ML estimates for materials that may not exist (not first-principles results):

[ML-r2SCAN+rVV10] CoAl(110) on top of TaN(001) (rock salt structure) (remark: this method failed a lab check): work of separation W_sep = 3.05 J m⁻²
[ML-r2SCAN+rVV10 with HSE06 band edges] Ga(010)–single-layer MoS2 interface (remark: this method failed a lab check): Schottky barrier Φ_n = 0.53 eV
[ML-r2SCAN+rVV10] Ge9H24Al2N2 in P2/c: hole mass = 2.27 m0
[ML-DFT-r2SCAN] trigonal La4Ac2Te3H6S3 in P-3m1, No. 164: static k value = 15.6
[ML-PBE0] triclinic Mn7SrCaSi12O15Ge6N20 in P1, No. 1: predicted energy band gap = 4.00 eV
[ML-DFT-HSE06] tetragonal TiCaN2(101) surface in I41/amd, No. 141, from the bulk band edges: ionization potential = 3.19 eV
[ML-r2SCAN+rVV10] rhombohedral Cr4MgLa3Te8 in R-3m, No. 166: predicted energy band gap = 0.00 eV
[ML-DFT-r2SCAN] orthorhombic Li2Si2O5 in Ccc2, No. 37: static k value = 5.05
[ML-r2SCAN with HSE06 band edges] orthorhombic ZnCdS2 in Pmc21, No. 26, H_i defect, at the chemical potential limit most favorable to the defect (remark: further charges may be stable): formation energy ΔE_f with the Fermi level at the center of the bandgap = 1.47 eV
[ML-r2SCAN+rVV10] NaNb8Ga in P4/nmm: shear modulus = 27.9 GPa
[ML-DFT-r2SCAN] orthorhombic TiMgRb4Sb4O15 in Pnma, No. 62: ε_∞ = 3.47
[ML-DFT-r2SCAN] Ca3Tl4 in R-3, (2-1-13) surface: work function Φ = 3.31 eV
[ML-r2SCAN with HSE06 band edges] Ti3Ga–O-terminated diamond(100) interface (remark: this method failed a lab check): Schottky barrier Φ_n = 2.86 eV
[ML-r2SCAN+rVV10] a-SiO2–Na2O–TiO2 (76.8 mol% SiO2, 8.1 mol% Na2O, 15.1 mol% TiO2) (remark: a learned potential made the glass): elastic modulus = 59 GPa
[ML-r2SCAN+U+rVV10] orthorhombic Ba2RbCl5 in Cmcm, No. 63: average electron effective mass = 0.57 m0
[ML-r2SCAN+rVV10 with HSE06 band edges] Li2ZnSnTe4 in Pc, Te vacancy, in the growth that favours it most (remark: further charges may be stable): formation energy ΔE_f with the Fermi level at the center of the bandgap = 1.56 eV
[ML-DFT-r2SCAN] amorphous Co72Fe14Ti7B7 alloy (at.%) (remark: a learned potential made the glass): per-atom formation energy = 0.02 eV/atom
[ML-r2SCAN+rVV10 with HSE06 band edges] hexagonal MoSe2(0001) grown on cubic BeS(110), fit 2: VBO (MoSe2 − BeS) = 1.81 eV
[ML-DFT-r2SCAN] rhombohedral RhCoF6 in R-3, No. 148: average electron effective mass = 8.0 m0
[ML-DFT-r2SCAN] trigonal Pu2TlO6 in P-31m, No. 162: average electron effective mass = 4.6 m0
[ML-r2SCAN+rVV10] tetragonal LaPbKCl6 in P42nm, No. 102: average electron effective mass = 11.1 m0
[ML-DFT-r2SCAN] orthorhombic PdO2(011) surface in Pnnm, No. 58: surface formation energy = 1.45 J m⁻²
[ML-DFT-r2SCAN] hexagonal Zn2Pt6Si in P-62m, No. 189: bulk modulus = 212 GPa
[ML-DFT-r2SCAN] amorphous Ca71Ti15Mg10W4 alloy (at.%) (remark: a learned potential made the glass): per-atom formation energy = 0.18 eV/atom
[ML-r2SCAN+rVV10 with HSE06 band edges] orthorhombic Hg2MgS3 in Imm2, No. 44, N_S defect, at the chemical potential limit most favorable to the defect (remark: further charges may be stable): formation energy ΔE_f with the Fermi level at the center of the bandgap = 3.73 eV
[ML-DFT-r2SCAN] monoclinic Zn9PdMn2(101) surface in C2/m, No. 12: work function Φ = 4.39 eV
[ML-r2SCAN+rVV10 with HSE06 band edges] triclinic Rb3GePSe7 in P-1, No. 2, As_Se defect (remark: further charges may be stable): trap level E_t − E_v (1+/0) = 0.63 eV
[ML-DFT-r2SCAN] a-Ga2O3–SnO2–ZnO–Al2O3 (20.9 mol% Ga2O3, 41.8 mol% SnO2, 31.6 mol% ZnO, 5.7 mol% Al2O3) (remark: a learned potential made the glass): static relative permittivity = 13.0
[ML-r2SCAN on a learned potential's paths] C10H24N2O4 in C2/m, C migration by the interstitial mechanism, charge: 3, path: the easiest: activation barrier for hopping = 0.69 eV
[ML-r2SCAN with HSE06's shift] a-SiO2–P2O5–B2O3 (77.3 mol% SiO2, 17.2 mol% P2O5, 5.5 mol% B2O3) (remark: a learned potential made the glass; this method failed a lab check): predicted E_g (Tauc) = 7.79 eV
[ML-DFT-r2SCAN] monoclinic GeIr2O7 in C2/c, No. 15: shear modulus = 114 GPa
[ML-DFT-HSE06] triclinic W3AgHfKSe3S11 in P1, No. 1: predicted energy band gap = 2.20 eV